Properties predicted by machine learning

Q: What does ML-G0W0 with spin-orbit coupling give for LiMg2TaN3F (space group Amm2, no. 38)?
A: The estimated VBM–CBM gap is 2.1 eV.

Q: What does ML-r²SCAN give for Bi3Hf on top of HfO2 (remark: a learned potential made the glass; this method failed a lab check)?
A: The Φ_m,eff is 3.8 eV.

Q: What does ML-HSE give for Al on the Si site in Y2Si2O7 (space group C2/m, no. 12) (remark: further charges may be stable)?
A: The donor level (0/+) above E_v is 0.2 eV.

Q: What does ML-r2SCAN+rVV10 give for amorphous Te0.9Ge0.1O1.357N0.429 (remark: a learned potential made the glass)?
A: The material density is 5.3 g cm⁻³.